compound	method	remark	E_c − E_F at the interface [eV]
rhombohedral Ga2O3(0001) with a bcc Ta(110) overlayer, coincidence cell 3	ML-r2SCAN+rVV10 with HSE06 band edges	this method failed a lab check	0.5
cubic CrN(100) with a fcc Pd(100) overlayer	ML-r2SCAN+rVV10 with HSE06 band edges	this method failed a lab check	0.5
orthorhombic Ag3PS4(110) with a C49 ZrSi2(010) overlayer	ML-r2SCAN+rVV10 with HSE06 band edges	this method failed a lab check	0.9
cubic GaN(110) with a hexagonal Zr5Al3C(10-10) overlayer	ML-r2SCAN+rVV10 with HSE06 band edges	this method failed a lab check	0.6
cubic BP(100) with a CsCl-type NdHg(110) overlayer	ML-r2SCAN+rVV10 with HSE06 band edges	this method failed a lab check; 4f levels left out	1.1
I4/mcm W2B(001) on P42/nmc ZrO2(001)	ML-r2SCAN+rVV10 with HSE06 band edges	this method failed a lab check	1.3
monoclinic InTaO4(110) with a tetragonal Y2BiO2(103) overlayer	ML-r2SCAN+rVV10 with HSE06 band edges	this method failed a lab check	1.3
cubic HfO2(111) with a cubic TiN(100) overlayer	ML-r2SCAN+rVV10 with HSE06 band edges	this method failed a lab check	0.9
tetragonal InGaP2(001) [zincblende (100)] with a B2 ErMg(100) overlayer, coincidence cell 2	ML-r2SCAN+rVV10 with HSE06 band edges	this method failed a lab check; 4f levels left out	0.8
R-3m MoB2(10-14) on P-3m1 CaMg2Bi2(0001)	ML-r2SCAN+rVV10 with HSE06 band edges	this method failed a lab check	0.7
cubic BeS(110) with a cubic YMg(111) overlayer	ML-r2SCAN+rVV10 with HSE06 band edges	this method failed a lab check	1.0
α-AlAsO4(01-12) with a cubic LaPd3(111) overlayer	ML-r2SCAN+rVV10 with HSE06 band edges	this method failed a lab check	1.6
tetragonal AgLaOS(001) with an orthorhombic FeB(001) overlayer	ML-r2SCAN+rVV10 with HSE06 band edges	this method failed a lab check	1.5
cubic BaSnO3(100) with a hexagonal V2AlC(0001) overlayer	ML-r2SCAN+rVV10 with HSE06 band edges	this method failed a lab check	-0.7
tetragonal TeO2(100) with a bcc Ta(100) overlayer	ML-r2SCAN+rVV10 with HSE06 band edges	this method failed a lab check	1.7
orthorhombic MoO3(100) with a 1T'-MoTe2(001) overlayer	ML-r2SCAN+rVV10 with HSE06 band edges	this method failed a lab check	0.3